Learned estimates of DFT results for known or invented materials

Formula; Functional; Remark; Work of separation [J m⁻²]
Pm-3m Ti3InN(100) on P4/mmm TlAlF4(001); ML-r2SCAN+rVV10; this method failed a lab check; 0.55
cubic CoSi₂(111) with a cubic CsPbF₃(100) overlayer; ML-r2SCAN+rVV10; this method failed a lab check; 0.78
tetragonal AgGaS₂(101) with a cubic YP(100) overlayer; ML-r2SCAN+rVV10; this method failed a lab check; 0.80
cubic CaO(100) with a stannite Cu₂CdGeTe₄(001) overlayer; ML-r2SCAN+rVV10; this method failed a lab check; 0.58